Estimated by a model fitted to DFT

Compound; Functional; Remark; Work of separation [J/m²]
film of TiSi2(111) (Fddd) on orthorhombic Ag2GeS3(110); ML-estimated r²SCAN+rVV10; this method failed a lab check: work of separation; 1.29
P21/m ZrTe3(001) on R-3m NaLuS2(10-14); ML-estimated r²SCAN+rVV10; this method failed a lab check: work of separation; 0.4
Nb(110)/Ta-terminated TaN(10−12) (tungsten carbide type); ML-estimated r²SCAN+rVV10; this method has passed no lab check, and failed one on pairs that react; 4.01
film of orthorhombic Hf3AlN(001) on face-centered cubic Pt(111); ML-estimated r²SCAN+rVV10; -; 5.27
film of hexagonal YGa2(10-11) on monoclinic TaAs2(20-1); ML-estimated r²SCAN+rVV10; -; 2.11
film of orthorhombic ScGe(111) on B2 YbIn(100); ML-estimated r²SCAN+rVV10; -; 1.79
F-43m SiGe(110) on P2/c GdTaO4(001); ML-estimated r²SCAN+rVV10; -; 1
Fm-3m ZrO2(110) on P-3m1 SrMg2N2(0001); ML-estimated r²SCAN+rVV10; -; 1.7
P63/mmc Ho(0001) on P6/mmm NdGa2(0001); ML-estimated r²SCAN+rVV10; -; 2.85
Fm-3m ScAs(100) on Amm2 KNbO3(100); ML-estimated r²SCAN+rVV10; this method failed a lab check: work of separation; 0.52
Ag(111) on NbSi2(0001) (C40 structure); ML-estimated r²SCAN+rVV10; this method has passed no lab check, and failed one on pairs that react; 2.25
film of hexagonal TaS2(0001) on orthorhombic InPO4(001); ML-estimated r²SCAN+rVV10; this method failed a lab check: work of separation; 0.54
Fdd2 Sr3As4(110) on I-4 ZnIn2Se4(100); ML-estimated r²SCAN+rVV10; -; 0.94
Ru(0001)/ζ-Fe2N-type V2C(111); ML-estimated r²SCAN+rVV10; this method has passed no lab check, and failed one on pairs that react; 4.45
film of hexagonal TaS2(0001) on cubic MgAl2O4(110); ML-estimated r²SCAN+rVV10; this method failed a lab check: work of separation; 0.39
film of tetragonal BaHI(001) on trigonal SiO2(10-11); ML-estimated r²SCAN+rVV10; -; 0.54
V(110) on LaAlO3(10−10) (rhombohedral perovskite structure); ML-estimated r²SCAN+rVV10; this method failed a lab check: a work of adhesion's change between two substrates; 2.01
film of orthorhombic Ru2Si(010) on cubic GaSb(110); ML-estimated r²SCAN+rVV10; this method failed a lab check: work of separation; 2.41
film of B2 PrHg(110) on α-B6O(01-12); ML-estimated r²SCAN+rVV10; this method failed a lab check: work of separation; 2.75
film of hexagonal Re(10-11) on hexagonal AcCl3(10-10); ML-estimated r²SCAN+rVV10; this method failed a lab check: work of separation; 0.76
film of tetragonal Zr9S2(001) on body-centered cubic Na(100); ML-estimated r²SCAN+rVV10; -; 1.18
film of hexagonal CaAgP(0001) on rhombohedral Ba2NF(01-12); ML-estimated r²SCAN+rVV10; -; 1.23
film of orthorhombic Ag2SO4(011) on tetragonal ZnGeAs2(110); ML-estimated r²SCAN+rVV10; -; 1.06
film of hexagonal Zn(0001) on cubic CsPbF3(100); ML-estimated r²SCAN+rVV10; this method failed a lab check: work of separation; 0.38
film of high-temperature BaSiO3(001) on cubic Si(100); ML-estimated r²SCAN+rVV10; -; 0.77
film of cubic RuAl(100) on monoclinic YTaO4(010); ML-estimated r²SCAN+rVV10; this method failed a lab check: work of separation; 1.39
film of hexagonal MoN(11-20) on rhombohedral Sb2Te3(0001); ML-estimated r²SCAN+rVV10; this method failed a lab check: work of separation; 1.39
Na(110)/olivine-type BeAl2O4(100); ML-estimated r²SCAN+rVV10; this method failed a lab check: a work of adhesion's change between two substrates; 1.24
film of hexagonal Mg(0001) on cubic Cu3TaSe4(110); ML-estimated r²SCAN+rVV10; this method failed a lab check: work of separation; 0.76
Cmcm ScGe2(010) on P63/mcm Zr5Si3(10-10); ML-estimated r²SCAN+rVV10; -; 3.88
F-43m AlAs(110) on Fm-3m NaI(110); ML-estimated r²SCAN+rVV10; -; 0.26
Pnma PtGe(011) on P-3m1 Tm2O2S(01-11); ML-estimated r²SCAN+rVV10; this method failed a lab check: work of separation; 1.1